{"formula": "Rb2HgPo", "sg": "Fm-3m", "xc": "ML-r²SCAN+rVV10", "remark": "without LO-TO splitting", "highest zone-center phonon [cm-1]": 106}
{"formula": "F6IrNa2", "sg": "#150", "xc": "ML-DFT-r2SCAN", "remark": "without LO-TO splitting", "highest zone-center phonon [cm-1]": 608}